Estimates, from a fitted model

# ML-estimated fundamental gap [electron-volts]; ML-estimated Debye characteristic temperature [kelvin]; ML-estimated static relative permittivity
SnCa₂Se₂S₂: 2.0 236 10.4
K₂Si₂Se₅: 2.9 164 7.5
AlGaIn₁.₄B₀.₆P₄: 2.0 390 12.2
V₂Ba₂CaO₈: 3.6 361 14.3
CaTl4O7: 2.0 276 17.7
S₀.₂₅Te₀.₇₅: 0.8 157 28.3
Ca₄.₉₉Mn₀.₀₁Bi₁₄O₂₆: 2.8 233 23.2
Na2HgSe2: 1.8 177 12.5
ScK₂H₄Se₂O₂ (space group No. 66): 3.3 225 8.4
Zn₂CN₂: 3.4 338 8.8
GaN₀.₉₉₉₇C₀.₀₀₀₃: 3.4 636 9.4
Ti₀.₉₇Sn₀.₀₃O₂: 3.2 729 61
Zn₂MnTeO₆: 2.6 438 13.0
Tl₀.₀₂Ag₀.₉₈InSe₂: 1.3 168 10.7
Ag₃MnEu₃Ce₃S₁₀: 1.9 241 16.2
Bi2Co3Gd3O12: 1.6 367 24.7
Pb₀.₀₂Sr₀.₉₈O: 5.0 415 17.5
CsAlSe₂: 3.7 137 7.3
Mo₃Zn₃Ca₆H₂O₁₉: 3.7 378 11.1
KHoSe₂: 3.2 237 10.9
SnAg₂Tb₆SrS₁₃: 2.2 269 16.5
ordered TlTe₀.₅Se₁.₅: 1.1 131 35.6
YbSb₂BiO₈: 3.3 399 18.6
HoSb₂Se₄: 0.78 196 50
Rb₂Sr₀.₃Ba₀.₇Ta₂O₇: 3.8 353 38.3
Rb7EuI9: 3.5 113 5.2
Ba2CoAg2(SO)2: 1.7 229 17.4
Fe₀.₄₁Ga₁.₅₉O₃: 2.9 568 14.3
SnInPSe: 0.65 202 17.5
Na₂CuSe₂O₆ (space group No. 166): 2.8 308 7.4
Fe₂Sc₂Ge₂Se₅: 0.52 258 20.1
GdZnSbO (space group P4/nmm): 1.0 242 24.8